Learned estimates of DFT results (not simulated directly)

Task: estimate the ML-r2SCAN+SOC result for YIrZn$_4$ in F$\bar{4}$3m, No. 216.
Answer: r2SCAN gap with the coupling 0.49 eV

Q: What does ML-r2SCAN give for Mg14ZnBi in P-6m2?
A: The interband ε2 (5 eV) is 0.89.